Sb<sub>3</sub>OF<sub>11</sub> [No. 7] was studied in ML-r2SCAN+U+rVV10, where its valence band DOS mass equals 7.3 m_e.
Within ML-DFT-r2SCAN, CrTiVS4 [Cm] is found to have a valence band DOS mass of 2.81 m_e.
Within ML-DFT-r2SCAN, Cu<sub>2</sub>CdTeO<sub>6</sub> [No. 15] is found to have a valence band DOS mass of 9.2 m_e.
HfKCsI<sub>2</sub>Br<sub>4</sub> [No. 33] was studied in ML-r2SCAN+rVV10, where its valence band DOS mass equals 3.73 m_e.
Within ML-r2SCAN+rVV10, TlAu<sub>2</sub>P [No. 122] is found to have a valence band DOS mass of 1.59 m_e.
Within ML-r2SCAN+rVV10, B<sub>3</sub>HO<sub>6</sub>Tb [No. 62] is found to have a valence band DOS mass of 10.7 m_e.
MgTl<sub>3</sub>Rb<sub>3</sub>Cl<sub>8</sub> [No. 146] was studied in ML-r2SCAN+U+rVV10, where its valence band DOS mass equals 5.0 m_e.
YbKRb<sub>2</sub>F<sub>6</sub> [No. 225] was studied in ML-r2SCAN+U, where its valence band DOS mass equals 32.6 m_e.
U<sub>6</sub>Sr<sub>4</sub>Cs<sub>2</sub>S<sub>17</sub> [No. 128] was studied in ML-DFT-r2SCAN, where its valence band DOS mass equals 5.0 m_e.
WGaDyO<sub>6</sub> [No. 149] was studied in ML-DFT-r2SCAN, where its valence band DOS mass equals 9.3 m_e.
LiIn(AsO4)F [C2/m] was studied in ML-DFT-r2SCAN, where its valence band DOS mass equals 6.5 m_e.
Y11CrW12O48 [P2/m] was studied in ML-r2SCAN+U, where its valence band DOS mass equals 5.3 m_e.